Estimates, from a fitted model

Columns: ML-estimated band gap energy [eV]; ML-estimated average atomic volume [Å³]
InP₅ = 0.9 20.5
MgLiNaS₂ = 4.2 19.00
Ga₁.₂Cu₀.₈Se₂.₆ = 1.5 22.6
AgBaSeF = 2.5 22.2
BaMgO₀.₆S₁.₄ = 4.0 22.3
CS = 4.6 24.1
SnAg₂HgS₄ = 1.4 24.3
CsFe7Se11 = 0.63 22.4
Cd3As3P5 = 1.0 22.0
NaGeS₂ = 2.7 22.8
La₀.₁₆Y₀.₈₄H₃ = 2.4 10.02
SrLi₃.₉Na₀.₁B₂O₆ = 6.5 10.36
BiZr₂NdS₂O₅ = 2.0 16.63
TlBS₁.₅Se₀.₅ = 2.3 21.2
Cs2PdI4Br2 = 1.2 38.6
Mn₂CaN₂ = 1.2 12.85